Estimates, from a fitted model

# ML-estimated Young modulus [GPa]; ML-estimated formation enthalpy [eV/atom]; ML-estimated rigidity [GPa]; ML-estimated thermal conductivity [W/(m K)]; ML-estimated bulk modulus [GPa]
Ti0.8Nb0.2 = 73, -0.02, 27, 13.0, 109
Al0.8Co6.32Os0.264W0.616 = 250, -0.09, 90, 16.0, 209
LaZrSnI3O13 = 76, -1.66, 30, 1.16, 55
FeSbTi = 150, -0.45, 57, 11.9, 114
Cs0.95Rb0.05 = 2.0, -0.09, 0.77, 17.7, 2.08
YbNi [Pm-3m] = 75, -0.34, 29, 25.9, 78
Sc0.3Al0.7 = 150, -0.51, 64, 57, 93
VGe2 [P6422] = 260, -0.17, 110, 11.0, 136
Zn2N6 = 39, 0.43, 15, 2.87, 28.5
NeGe2Rh = 120, -0.36, 46, 9.9, 99
CTeTi2 = 210, -0.95, 80, 20.7, 144
Zr4NbC4N = 430, -1.19, 180, 25.5, 235
Si0.8Co6.32Ta0.792Nb0.088 = 250, -0.22, 90, 15.9, 218
NdSCl = 80, -2.54, 32, 1.55, 67